Learned estimates of DFT results for materials that may not exist.

Formula	Space group	Theory	Heat of formation [eV per atom]
Hf2AgBO6	C2/c	ML-r2SCAN	-2.85